Approximate values from a learned model.

argon(110) grown on AsPO4(11-1) [C2/c] by ML-r²SCAN+rVV10 with HSE06 band edges => E_c(film) - E_c(substrate) 2.6 eV
Y3GaO6(110) grown on RbNdSe2(10-11) by ML-r²SCAN+rVV10 with HSE06 band edges (remark: 4f levels left out) => E_c(film) - E_c(substrate) 1.3 eV
P4mm BaTiO3(100) on F-43m BAs(111)B by ML-r²SCAN+rVV10 with HSE06 band edges => E_c(film) - E_c(substrate) -1.3 eV
Immm Na2PtO2(001) on P63mc CdSe(10-10) by ML-r²SCAN+rVV10 with HSE06 band edges => E_c(film) - E_c(substrate) 2.4 eV
rubidium fluoride (100) grown on PtGeSe(010) by ML-r²SCAN+rVV10 with HSE06 band edges => E_c(film) - E_c(substrate) 4.9 eV
NaTmS2(0001) grown on tetragonal zirconia(101) by ML-r²SCAN+rVV10 with HSE06 band edges (remark: 4f levels left out) => E_c(film) - E_c(substrate) 1.4 eV
SrTiN2(001) grown on niobium pentoxide (100) by ML-r²SCAN+rVV10 with HSE06 band edges => E_c(film) - E_c(substrate) 0.4 eV
rhombohedral alumina(01-12) grown on cubic zinc sulfide (110) by ML-r²SCAN+rVV10 with HSE06 band edges => E_c(film) - E_c(substrate) 2.5 eV